Approximate values from a learned model for real and hypothetical materials (not simulated directly)

Ba8PtAg2Au in P2/m by ML-r²SCAN → estimated E_g 0.00 eV
Tl(0001)–single-layer WS2 interface by ML-r2SCAN+rVV10 with HSE06 band edges (remark: this method failed a lab check) → Schottky barrier height for electrons 0.28 eV
In0.25Al0.3125Ga0.4375As/Ge0.5Si0.5 interface grown on Si0.71875Ge0.28125(001) by ML-HSE06+SOC (remark: this method failed a lab check) → valence band discontinuity ΔE_v (positive if higher in In0.25Al0.3125Ga0.4375As) -0.09 eV
BFe6Ga2 in Pnnm, No. 58 by ML-r²SCAN → ρ(300 K) 42.6 μΩ-cm
Ge2Na12S5 in C2/c, No. 15 by ML-r²SCAN → estimated E_g 1.13 eV
SeFeTe3 in bilayer form by ML-r2SCAN+rVV10 (remark: this method failed a lab check) → W_sep 0.359 J m-2
a-MgSiTiON (31.2 at.% Mg, 8.5 at.% Si, 4.9 at.% Ti, 50.4 at.% O and 5 at.% N) by an ML model of a learned potential → ρ 3.03 g cm⁻³
Ir7MoN16 in P1, No. 1 by ML-r²SCAN → bulk modulus B_0 345 GPa
Fe14H13N5Te5 in P-1, No. 2, tellurium-site vacancy (VTe) by ML-HSE06 (remark: further charges may be stable) → (1+/0) level relative to the valence band maximum 0.73 eV
La in I4/mmm, (110) surface by ML-RPBE → adsorption energy of atomic oxygen at the GGA-RPBE level -2.88 eV
AsBe2Rb2Sb in P-6m2, No. 187 by ML-r2SCAN+rVV10 → estimated E_g 1.13 eV
amorphous tungsten lanthanum oxide (W0.65La0.35O2.475) by ML-r2SCAN+rVV10 (remark: a learned potential made the glass) → Young's modulus (Y) 44.1 GPa
BSe2Zn in Pna2_1, No. 33, bromine on the selenium site (BrSe) by ML-HSE06 (remark: further charges may be stable) → (0/1-) level relative to the valence band maximum 2.35 eV
RhSe4SnZn in Imma, No. 74 by ML-r²SCAN → G 26.7 GPa
Cu in Fm-3m, dilute Ag solute by ML-r²SCAN → heat of solution ΔH_sol from the pure element 0.61 eV
CaAl2/4H-SiC(0001) interface by ML-r²SCAN → specific interfacial energy 1.46 J m-2
amorphous Si73Co27 oxide by ML-r2SCAN+rVV10 (remark: a learned potential made the glass) → formation energy E_f -2.73 eV/atom
a-Te-Se-Ge (34 at.% Se and 8 at.% Ge, balance Te) by ML-r2SCAN+rVV10 (remark: a learned potential made the glass) → ρ 5.21 g cm⁻³
Cu2NaNbSe4 in Ama2, No. 40, selenium-site vacancy (VSe) by ML-r2SCAN+rVV10 with HSE06 band edges (remark: further charges may be stable) → (0/1-) level relative to the valence band maximum 2.12 eV
Cu4MgO3 in P2_1/m, No. 11, neutral oxygen-site vacancy (VO), O-rich by ML-r²SCAN → defect formation energy 3.25 eV
Fe2O5Pd in C2/c, No. 15, at a temperature of 300 K by ML-r²SCAN → lattice thermal conductivity without isotope scattering 10.7 W m⁻¹ K⁻¹
a-Te-Ti-Sb (30 at.% Ti and 23 at.% Sb, balance Te) by ML-r2SCAN+rVV10 (remark: a learned potential made the glass) → ρ 5.54 g cm⁻³
C2In2Ti3 in P-3m1, No. 164 by ML-r²SCAN → G 78 GPa
Cr3Si on 6H-SiC(000-1) by ML-r2SCAN with HSE06 band edges (remark: this method failed a lab check) → Schottky barrier height for electrons 1.12 eV
Ag2F4Ni in Pbam, No. 55 by ML-r²SCAN → hole effective mass m_p* 4.8 m_0
Al15AuCo16 in Imm2, No. 44 by ML-r²SCAN → bulk modulus B_0 174 GPa
La2O12W3 in C2/c, No. 15, at a temperature of 300 K by ML-r²SCAN → lattice thermal conductivity without isotope scattering 1.71 W m⁻¹ K⁻¹
cubic C(110) with a monoclinic Ga4GeO8(001) overlayer by ML-r2SCAN+rVV10 with HSE06 band edges → valence band discontinuity ΔE_v (positive if higher in Ga4GeO8) -1.64 eV
Ag14Au2Ga3Ge6 in C222_1, No. 20, neutral silver-site vacancy (VAg), Ag-rich by ML-r²SCAN → defect formation energy 0.26 eV
Sc2Pt/SiGe(110) interface by ML-r2SCAN with HSE06 band edges (remark: this method failed a lab check) → Schottky barrier height for electrons 0.49 eV
Y6Se3S2 in R-3m by ML-r2SCAN+rVV10 → bulk modulus B_0 82 GPa
Ni(001) deposited on ZnTiO3(10−14) by ML-r2SCAN+rVV10 with HSE06 band edges → Schottky barrier height for electrons 1.45 eV